WVO<sub>4</sub> [Cm] by ML-r2SCAN+rVV10 -> cohesive energy 6.6 eV atom⁻¹